ML-DFT-r2SCAN predicts that Rh2Si on BP(110) has an interface energy of 1.5 J/m².

ML-DFT-r2SCAN gives Pb3Sr3V2TeO14 (P321) an electronic permittivity of 3.9.

ML-r2SCAN+rVV10 predicts that amorphous Ge17Si4S61Te18 (remark: a learned potential made the glass) has a density of 3.2 g/cm³.

ML-DFT-r2SCAN predicts that NaScS2 (R-3m) has an estimated band gap of 2.1 eV.

ML-r2SCAN with HSE06 band edges predicts that WNi4 on a ZnSe (001) substrate (remark: this method failed a lab check) has an electron barrier of 1.4 eV.

ML-r2SCAN+rVV10 gives amorphous Si74La23Zn3 oxide (remark: a learned potential made the glass) a Young's modulus of 67 GPa.

ML-r2SCAN+U gives Al7SnV8O28 (C2) an estimated band gap of 0.8 eV.

ML-DFT-r2SCAN predicts that Ca2Zr2GaRuRh2 (I4/mmm) has an estimated band gap of 0.0 eV.

ML-r2SCAN+rVV10 gives C18H17N3S2(100) surface (P2_1) an ionization energy of 4.9 eV.

ML-DFT-r2SCAN gives Sr2CaS2O9 (P1) (remark: without LO-TO splitting) a highest zone-center phonon of 1135 cm⁻¹.

ML-DFT-HSE06 predicts that Sr2CrNpO6 (P-1) has an estimated band gap of 2.8 eV.

ML-DFT-r2SCAN gives a neutral N monovacancy in Ti2AuN (P4/nmm) (in the nitrogen-rich limit) a formation energy of 4.0 eV.

ML-r2SCAN+rVV10 gives non-crystalline tantalum-silicon-tellurium-sulfur (35 at.% Ta, 19 at.% Si, 21 at.% Te and 25 at.% S) (remark: a learned potential made the glass) a Young's modulus of 58 GPa.

ML-r2SCAN+rVV10 with HSE06 band edges gives a film of cubic InP (110) on orthorhombic LaYO3 (001), fit 2 a valence offset (film less substrate) of 1.9 eV.

ML-DFT-r2SCAN gives a largely disordered La3Cu/Al2O3 gate stack (remark: a learned potential made the glass; this method failed a lab check) an effective work function of 3.3 eV.

ML-r2SCAN+rVV10 with HSE06 band edges predicts that monolayer WSSe (Se side down) on Mg(0001) (remark: this method failed a lab check) has an electron barrier of 0.7 eV.